Surrogate-model predictions

Compound  Method  Remark  W_sep [J m-2]
I4/mmm Y2BiO2(103) on Fm-3m HfB12(100)  ML-r2SCAN+rVV10  -  1.75
cubic LaRh2 (100) on a hexagonal ScB2 (11-20) substrate  ML-r2SCAN+rVV10  -  3.94
tetragonal FePt (100) on a β-Ta2N (0001) substrate  ML-r2SCAN+rVV10  -  6.11
F-43m CdSe(100) on Cc Cu2SiS3(010)  ML-r2SCAN+rVV10  -  0.3
monoclinic Pt3Si (10-1) on a cubic LiBr (110) substrate  ML-r2SCAN+rVV10  this method failed a lab check: work of separation  0.68
P3121 IrGe4(10-11) on I4/mmm Pt2Si(100)  ML-r2SCAN+rVV10  -  2.25
P63/mmc Lu(10-10) on Cmcm Ta3N5(110)  ML-r2SCAN+rVV10  this method failed a lab check: work of separation  3.89
cubic YZn (100) on a rhombohedral B (01-12) substrate  ML-r2SCAN+rVV10  this method failed a lab check: work of separation  4.23
orthorhombic CaAg (001) on a cubic ScAl3 (111) substrate  ML-r2SCAN+rVV10  -  1.69
tetragonal CsAuCl3 (001) on a SiO2 (100) [I-42d] substrate  ML-r2SCAN+rVV10  -  0.69
hexagonal NiSb (0001) on a rutile RuO2 (110) substrate  ML-r2SCAN+rVV10  -  2.34
cubic BeS (110) on a cubic InP (110) substrate  ML-r2SCAN+rVV10  -  0.28
pyrite-type PdSb2 (100) on a hexagonal SrPd5 (0001) substrate  ML-r2SCAN+rVV10  -  2.68
cubic CsH (110) on a tetragonal CuInS2 (110) substrate  ML-r2SCAN+rVV10  -  1.07
trigonal AgScSe2 (10-10) on a triclinic HfZrO4 (101) [baddeleyite (-101)] substrate  ML-r2SCAN+rVV10  -  1.43
hexagonal TaB2 (10-11) on an antifluorite K2S (110) substrate  ML-r2SCAN+rVV10  this method failed a lab check: work of separation  0.76